Estimated by a model fitted to DFT

According to ML-estimated HSE06, Sc on the Hf sublattice and the Re_Hf substitutional defect side by side in m-HfO2 has a pair binding energy (Re_Hf(-1) + Sc_Hf(-1) → Re_Hf–Sc_Hf(-2)) of -0.13 eV.

At the ML-HSE06 level, one W atom in place of a host Zr atom paired with Y at a site normally held by Zr at nearest-neighbour distance in monoclinic ZrO2 shows a complex binding energy for total charge 0 of 0.34 eV.

According to ML-estimated HSE06, the nearest-neighbour pair of one Cl atom in an interstitial position and a vacancy left by a missing N atom in wurtzite AlN has a binding energy of the complex formed via v_N(-1) + Cl_i(-1) → v_N–Cl_i(-2) of 1.48 eV.

According to surrogate HSE06, the Lu_Al-Se_O pair in corundum (Al2O3) has a binding energy in the neutral charge state of 0.1 eV.

According to ML-HSE06, a nearest-neighbor pair of F at a C site and Au at a Si site in 4H-SiC (P63mc) has a binding energy at E_F = the conduction band's bottom of 3.04 eV.